# Learned estimates of DFT results

Compound, Symmetry, Method, Imaginary part of the dielectric function at 633 nm
monoclinic Zr-Sc-Cu-Ni compound Zr9Sc15Cu2Ni4, C2/m, ML-r2SCAN, 19.8
hexagonal La-Mn-Sn compound LaMn3Sn2, P6/mmm, ML-r2SCAN, 16.5